1. hexagonal RbLi2Au3 (space group P6/mmm, no. 191): ML-r2SCAN shear modulus 18.6 GPa